ML estimates for materials that may not exist

Mg₀.₉₃₇₅Cd₀.₀₆₂₅S/Sn₀.₀₆₂₅Si₀.₉₃₇₅ heterojunction, pseudomorphic on GaAs(001) by ML-HSE06 + spin-orbit coupling (remark: this method failed a lab check) → VBO (Cd₀.₀₆₂₅Mg₀.₉₃₇₅S − Si₀.₉₃₇₅Sn₀.₀₆₂₅) -2.2 eV
Ge/Si₀.₈₁₂₅Ge₀.₀₉₃₇₅Sn₀.₀₉₃₇₅ heterojunction, pseudomorphic on GaP(001) by ML-HSE06 + spin-orbit coupling (remark: this method failed a lab check) → VBO (Ge − Si₀.₈₁₂₅Ge₀.₀₉₃₇₅Sn₀.₀₉₃₇₅) 0.6 eV
GaSb₀.₈₁₂₅As₀.₁₈₇₅/Hg₀.₄₃₇₅Zn₀.₅₆₂₅S₀.₁₂₅Te₀.₈₇₅ heterojunction, pseudomorphic on GaSb(001) by ML-HSE06 + spin-orbit coupling (remark: this method failed a lab check) → VBO (GaAs₀.₁₈₇₅Sb₀.₈₁₂₅ − Hg₀.₄₃₇₅Zn₀.₅₆₂₅S₀.₁₂₅Te₀.₈₇₅) 0.4 eV
GaAs/Al₀.₈₇₅Ga₀.₁₂₅As₀.₆₈₇₅P₀.₃₁₂₅ heterojunction, pseudomorphic on GaAs(001) by ML-HSE06 + spin-orbit coupling (remark: this method failed a lab check) → VBO (GaAs − Al₀.₈₇₅Ga₀.₁₂₅As₀.₆₈₇₅P₀.₃₁₂₅) 0.6 eV